Surrogate-model predictions

Within ML-predicted r2SCAN+rVV10, La(001) on SrMoO4(112) (scheelite structure) (remark: this method failed a lab check: a work of adhesion's change between two substrates) is found to have a work of separation of 1.34 J/m².